Estimates, from a fitted model

Columns: ML-estimated band gap energy [eV]; ML-estimated volume per atom [Å³ per atom]
AsP0.99Sn0.01Pd: 0.52 17.76
ErFe0.9Ga0.1O3: 2.20 11.27
K2Cu3O13S2.94N0.06: 2.67 13.17
AlAs0.1Sb0.9: 1.61 28.2
BiSb2Se4Br: 1.11 27.9
Al3WO6Cl3: 4.01 15.95
Cu2GeSe0.5S2.5: 1.54 19.03
Bi12.82In13.18S38: 1.38 23.7
ErAg0.2Na2.8Te3: 1.91 30.7
Al0.06In1.94Se3: 1.78 28.3
Cu0.22Bi1.9Ga0.1Se3 (R-3m): 0.68 27.8
K4In4Si19: 1.00 22.2
Ir3Br8: 1.76 25.6
RbPb1.84Pt0.16Br5: 2.81 32.3
Cd0.94Mg0.06Te: 1.64 33.3
Cs2ErAg3S4: 2.43 26.3
Cs3V0.98Sb0.02S4: 2.37 35.1
K2SnI2.47F3.53: 2.25 27.1
Ti2Ag6C3O10: 2.49 12.77
Cr0.96Mn0.04Bi2I2O11: 2.29 14.85
VAg3S4: 1.28 23.5
CdB2O4: 5.10 9.79
TaI3: 0.56 33.8
SrZrSe3: 1.23 25.8
In8Te14.19S0.81: 0.98 33.8
In2Ag2Bi2S3Cl8: 2.12 24.9
CuS2.85Se0.15P: 2.14 21.2
Ta0.5Hf0.32N0.68O1.5: 2.60 12.12
K4NaMn2H19: 3.58 12.25
Ga5Ge(SnSe3)4: 1.57 26.1
CsCdGaSe3: 2.55 31.3
Ba2AsSmSe5: 1.85 29.3